Within ML-r2SCAN+rVV10, trigonal Si3N4(10-10) on a cubic ScPtSb(110) substrate (remark: this method failed a lab check) is found to have a work of separation of 2.2 J/m². Within ML-r2SCAN+rVV10, P6222 NbSi2(10-11) on P63/mmc Tm(10-11), fit 3 (remark: this method failed a lab check) is found to have a work of separation of 3.5 J/m². Within ML-r2SCAN+rVV10, I41/amd YVO4(100) on P4/mmm FeNi(100), fit 3 (remark: this method failed a lab check) is found to have a work of separation of 1.6 J/m². monoclinic TiO(001) on a cubic NbRuSb(110) substrate was studied in ML-r2SCAN+rVV10 (remark: this method failed a lab check), where its work of separation equals 2.5 J/m². Within ML-r2SCAN+rVV10, Fm-3m Th(100) on P63/mmc Zn(0001) (remark: this method failed a lab check) is found to have a work of separation of 2.3 J/m². Within ML-r2SCAN+rVV10, Pmc21 AlGaN2(110) [wurtzite (10-10)] on R-3m B(01-12) (remark: this method failed a lab check) is found to have a work of separation of 3.5 J/m². cubic Nb3Au(100) on an orthorhombic BaAg2(112) substrate was studied in ML-r2SCAN+rVV10 (remark: this method failed a lab check), where its work of separation equals 2.2 J/m². Within ML-r2SCAN+rVV10, Pm-3m TlBr(110) on I41/amd CaCrO4(110) (remark: this method failed a lab check) is found to have a work of separation of 0.4 J/m². Within ML-r2SCAN+rVV10, orthorhombic YF3(010) on a trigonal CdAs2O6(10-10) substrate (remark: this method failed a lab check) is found to have a work of separation of 0.7 J/m². Pm-3n Nb3Sn(110) on C2/m Lu2Si2O7(110) was studied in ML-r2SCAN+rVV10 (remark: this method failed a lab check), where its work of separation equals 1.8 J/m². hexagonal Ti2AlN(0001) on a hexagonal InGaO3(11-20) substrate was studied in ML-r2SCAN+rVV10 (remark: this method failed a lab check), where its work of separation equals 4.1 J/m². Within ML-r2SCAN+rVV10, hexagonal Pr(0001) on a cubic LaAlO3(110) substrate (remark: this method failed a lab check) is found to have a work of separation of 1.7 J/m². Within ML-r2SCAN+rVV10, P-3m1 MgI2(01-11) on Pm-3n Nb3Au(111) (remark: this method failed a lab check) is found to have a work of separation of 1.3 J/m². cubic TiRu(110) on a cubic TaC(100) substrate was studied in ML-r2SCAN+rVV10 (remark: this method failed a lab check), where its work of separation equals 3.7 J/m². Within ML-r2SCAN+rVV10, cubic Rh(100) on a cubic ZrN(100) substrate (remark: this method failed a lab check) is found to have a work of separation of 3.7 J/m². Within ML-r2SCAN+rVV10, orthorhombic NiGe(101) on a cubic AlP(110) substrate (remark: this method failed a lab check) is found to have a work of separation of 1.7 J/m².